Q: What does ML-r2SCAN give for AgInGaS in F-43m, #216?
A: The predicted electronic band gap Eg with SOC included is 0.0 eV.

Q: What does ML-r2SCAN + spin-orbit coupling give for MgBe2N2 in I4/mcm, #140?
A: The k-linear spin-splitting coefficient of the valence band is 0.000 eV Å.

Q: What does ML-r2SCAN with HSE06 band edges give for a ZrH contact to Si (100), with O segregated at the interface (remark: this method failed a lab check)?
A: The barrier height ΦBp is 0.8 eV.

Q: What does ML-r2SCAN+rVV10 shifted to the HSE06 gap give for C6H6AgBrO4 in Cmcm, #63?
A: The optical anisotropy Δn (589 nm) is 0.23.